Estimated by a model fitted to DFT

Formula & Symmetry & Case & Functional & Result \\
\hline
cubic Y2O3 & Ia-3 & B at an Y site paired with an extra, interstitial Be atom & ML-predicted HSE06 & binding energy (positive if they attract) (B_Y(+2) + Be_i(+2) → B_Y–Be_i(+4)) 0.03 eV \\
zinc-blende InP & - & Zn on In's site next to interstitial F & ML-predicted HSE06 & energy gain upon Zn_In(-1) + F_i(-1) → Zn_In–F_i(-2) -0.38 eV \\